1. ordered TbMo0.5W0.5O4F [P21/c, #14]: ML-r2SCAN bulk modulus B 88 GPa